Co4SrPd2 (R-3m)
functional: ML-r2SCAN
estimated VBM–CBM gap: 0.00 eV

MoB/Si (001) Schottky contact, with interfacial Ba
functional: ML-r2SCAN
areal energy density of the interface: 1.49 J m-2

AlCl3 (R-3)
functional: ML-r²SCAN+U+rVV10 and HSE06
high-frequency dielectric constant ε<sub>∞</sub>: 3.05

orthorhombic CaY<sub>2</sub>ZnO<sub>5</sub> (Pnma)
functional: ML-r2SCAN
average linear thermal expansivity at T = 300 K: 10.6 ppm/°C

Fm-3m CaF2(111) on Fm-3m BaS(100)
functional: ML-r²SCAN+rVV10
remark: this method failed a lab check
ideal work of separation (W<sub>sep</sub>): 0.40 J m-2

HfPtCo (I4mm)
functional: ML-r2SCAN
estimated VBM–CBM gap: 0.00 eV

Sr<sub>0.45</sub>Si<sub>0.42</sub>Y<sub>0.13</sub>O<sub>1.08</sub>N<sub>0.27</sub> glass
functional: ML-r2SCAN
remark: a learned potential made the glass
formation energy E<sub>f</sub>: -2.84 eV per atom

orthorhombic Sr<sub>2</sub>ZnP<sub>2</sub> (Cmc2<sub>1</sub>), (130) surface plane
functional: ML-RPBE
E<sub>ad</sub> of H using RPBE: 0.35 eV

VPt<sub>3</sub>/BP (001) Schottky contact
functional: ML-r2SCAN
areal energy density of the interface: 1.03 J m-2

orthorhombic ScTi<sub>3</sub>Co<sub>2</sub> (Pmc2<sub>1</sub>), (001) surface plane
functional: ML-r2SCAN
workfunction: 3.09 eV

Sc6InS4 (Cmcm)
functional: ML-r2SCAN
formation energy from the elements: -1.68 eV per atom

Pm-3n W(110) on R3m KBrO3(11-20)
functional: ML-r²SCAN+rVV10 with HSE06 band edges
remark: this method failed a lab check
electron injection barrier: 1.89 eV

monoclinic Ti<sub>2</sub>GeO<sub>6</sub> (P2<sub>1</sub>/c)
functional: ML-HSE06
estimated VBM–CBM gap: 3.81 eV

Pbam PbZrO3(001) on I-42d CdSnP2(110), fit 2
functional: ML-r²SCAN+rVV10 with HSE06 band edges
valence band offset ΔE<sub>v</sub> (positive if lower in the substrate): -1.46 eV

Ge0.875Sn0.125/In0.0625Ga0.9375As0.875Sb0.125 on Si0.5Ge0.5(001)
functional: ML-HSE06 + spin-orbit coupling
remark: this method failed a lab check
valence band offset ΔE<sub>v</sub> (positive if lower in the second layer): 0.61 eV

Ti (10-11) on a KF (100) substrate
functional: ML-r²SCAN+rVV10 with HSE06 band edges
remark: this method failed a lab check
electron injection barrier: 0.87 eV